Predictions of a model fitted to DFT for known or invented materials (not simulated directly).

Within ML-hybrid DFT (HSE06), Cs2PaF7 (C2/c) is found to have a sub-bandgap reflectance of 0.046.
Sr(OH)Br (Pnma) was studied in ML-DFT (r2SCAN), where its sub-bandgap reflectance equals 0.07.
BaAl2NiO5 (Immm) was studied in ML-r²SCAN+U and HSE06, where its sub-bandgap reflectance equals 0.09.
SrMnF6 (R-3) was studied in ML-hybrid DFT (HSE06), where its sub-bandgap reflectance equals 0.040.
Within ML-hybrid DFT (HSE06), Ag3CrO4Br (P4/nmm) is found to have a sub-bandgap reflectance of 0.14.
Within ML-hybrid DFT (HSE06), GaSiSe3 (C2/m) is found to have a sub-bandgap reflectance of 0.20.
Within ML-hybrid DFT (HSE06), Bi3InO6 (R-3) is found to have a sub-bandgap reflectance of 0.15.
Within ML-hybrid DFT (HSE06), MgSeO4 (P2_1/c) is found to have a sub-bandgap reflectance of 0.060.
Gd3YO6 (Ia-3) was studied in ML-r²SCAN and PBEsol+U, where its sub-bandgap reflectance equals 0.12.
Within ML-DFT (r2SCAN), BaSr3Si2 (Pmc21) is found to have a sub-bandgap reflectance of 0.33.
Within ML-r²SCAN and r²SCAN+rVV10, InGa3P4 (P-43m) is found to have a sub-bandgap reflectance of 0.26.
Within ML-hybrid DFT (HSE06), KLiNdTaO5 (P4/nmm) is found to have a sub-bandgap reflectance of 0.08.
SrLaTiSb3O12 (R3) was studied in ML-hybrid DFT (HSE06), where its sub-bandgap reflectance equals 0.11.
Within ML-DFT (r2SCAN), Rb4KLiGa2F12 (R-3m) is found to have a sub-bandgap reflectance of 0.032.
Within ML-DFT (r2SCAN), Ca2GaGeN (Cm) is found to have a sub-bandgap reflectance of 0.30.
Within ML-PBEsol+U, La2Ho6HfW6O26 (Fd-3m) is found to have a sub-bandgap reflectance of 0.16.
BiYO2Te (I4mm) was studied in ML-hybrid DFT (HSE06), where its sub-bandgap reflectance equals 0.24.
Ba2MgSbAs (Cmc2_1) was studied in ML-hybrid DFT (HSE06), where its sub-bandgap reflectance equals 0.23.
Within ML-hybrid DFT (HSE06), Ca2Cu(PO4)2 (C2/m) is found to have a sub-bandgap reflectance of 0.061.
Rb3SmF6 (C2/m) was studied in ML-DFT (r2SCAN), where its sub-bandgap reflectance equals 0.030.
Ra2Mg(BO3)2 (C2/m) was studied in ML-hybrid DFT (HSE06), where its sub-bandgap reflectance equals 0.08.
In2IrO6 (P4_2/mnm) was studied in ML-PBEsol+U, where its sub-bandgap reflectance equals 0.29.
Within ML-hybrid DFT (HSE06), Ba2MgUO6 (P2_1/c) is found to have a sub-bandgap reflectance of 0.10.
Within ML-DFT (r2SCAN), NaSi2N3 (Cmc2_1) is found to have a sub-bandgap reflectance of 0.11.